Output of a DFT surrogate for possibly hypothetical materials (not simulated directly).

| compound | theory | remark | hole barrier [eV] |
|---|---|---|---|
| fcc Pd(111)/tetragonal Sr4P2O(001) Schottky contact, fit 2 | ML-r2SCAN+rVV10 with HSE06 band edges | this method failed a lab check | 1.30 |
| bcc W(100)/tetragonal Cu2ZnGeSe4(001) Schottky contact | ML-r2SCAN+rVV10 with HSE06 band edges | this method failed a lab check | 0.38 |
| orthorhombic CrB(010)/hexagonal WSe2(0001) Schottky contact | ML-r2SCAN+rVV10 with HSE06 band edges | this method failed a lab check | 0.86 |
| P63/mmc Mo2GaC(0001) on R-3c InF3(01-12), fit 4 | ML-r2SCAN+rVV10 with HSE06 band edges | this method failed a lab check | 5.75 |